Estimated by a model fitted to DFT

Q: What does estimated r2SCAN+rVV10 give for P21/m ZrTe3(001) on Ibam SiS2(010) (remark: this method failed a lab check: work of separation)?
A: The work of separation is 0.2 J/m².